{"compound": "non-crystalline Ti₂₀As₃S₄₁Se₃₆", "method": "ML-r2SCAN+rVV10", "remark": "a learned potential made the glass", "modulus of elasticity in tension [GPa]": 23.4}
{"compound": "distrontium silicide", "space_group": "#225", "method": "ML-r2SCAN", "m_h [m_e]": 1.87}